Predictions of a model fitted to DFT for known or invented materials (not simulated directly).

Within ML-r²SCAN+SOC, Rb2Lu2Mg5Se2O7 in Cm is found to have a conduction-band spin-splitting coefficient α of 0.0912 eV Å.

HfNiCuAl in P63mc was studied in ML-DFT-r2SCAN, where its ε2 at 0.75 eV excluding the intraband (Drude) term equals 31.8.

Within ML-r²SCAN+rVV10, RuAl(110) on Ta3N5(011) (pseudobrookite structure) is found to have an interface spacing of 1.10 Å.

Within ML-r²SCAN+rVV10 with HSE06 band edges, tetragonal GeO2(110) covered by rhombohedral Ga2O3(0001) is found to have a conduction band discontinuity ΔEc (positive if higher in Ga2O3) of 2.38 eV.

Y7Sc4AsN12 in R-3m (at 300 K) was studied in ML-DFT-r2SCAN, where its median phonon lifetime (heat-carrying modes) equals 4.4 ps.

Zr5CoSb3 in P63/mcm was studied in ML-DFT-r2SCAN, where its ρλ along the worst axis equals 36.8 ×10⁻¹⁶ Ω m².

milotaite (PdSbSe) was studied in ML-DFT-r2SCAN, where its ε2 at 1.25 eV excluding the intraband (Drude) term equals 20.5.

Na4NiF6 in R-3c was studied in ML-DFT-HSE06, where its predicted Eg^dir equals 6.61 eV.

Within ML-DFT-r2SCAN, Zr4IrMg3 in R-3m is found to have an ε2 at 0.5 eV excluding the intraband (Drude) term of 58.

Within ML-DFT-r2SCAN, Sr2AgV3In4 in P-4m2 is found to have an ε2 at 1.5 eV excluding the intraband (Drude) term of 22.0.

Within ML-r²SCAN shifted to the HSE06 gap, Ba4OF6 in P212121 is found to have a zero-frequency electronic birefringence Δn(0) of 0.0044.

Within ML-DFT-HSE06, calcium imide in Pnma is found to have a reflectivity below the band gap of 0.113.

CaZnHgF6 in P-31c was studied in ML-r²SCAN+U shifted to the HSE06 gap, where its Abbe value equals 57.2.

Within ML-DFT-r2SCAN, CdBe3O4 in Fd-3m is found to have a modulus of elasticity in tension of 227 GPa.

Co5RhRu2 in I4mm was studied in ML-DFT-r2SCAN, where its density of states at the Fermi energy including spin-orbit interaction equals 0.83 per eV per atom.

tetragonal TiAl3(001) on cubic Sc3InN(100) was studied in ML-r²SCAN+rVV10, where its contact potential difference Φ(TiAl3) − Φ(Sc3InN) equals 0.86 eV.

Hf3Te2 in I4/mmm was studied in ML-r²SCAN+rVV10, where its ε2 at 2 eV excluding the intraband (Drude) term equals 9.7.

Within ML-DFT-r2SCAN, AuMo4Mg3 in I4/mcm is found to have an ε2 at 0.75 eV excluding the intraband (Drude) term of 43.1.

Sr6Au5Sb in Immm was studied in ML-DFT-r2SCAN, where its average interband dielectric loss factor ε″ over the 800–2500 nm band equals 23.9.

Within ML-DFT-r2SCAN, Sc3SGa3Ge2 in P-62m is found to have an absorption cross section per unit volume of a small sphere in water from 400 to 700 nm of 11.2 μm²/μm³.

Within ML-DFT-r2SCAN, Ca5Co4 in C2/m is found to have a C66 of 18.0 GPa.

Within ML-DFT-r2SCAN, Ti6PdRu6Pt2 in Pmmm is found to have an ε2 at 0.5 eV excluding the intraband (Drude) term of 51.

Within ML-r²SCAN+U, Cs2AgF5 in P4/mmm is found to have a transverse wave speed cT of 1.59 km s⁻¹.

Ir4GaZn3 in P4/mmm was studied in ML-DFT-r2SCAN, where its average interband dielectric loss factor ε″ over the 800–2500 nm band equals 9.9.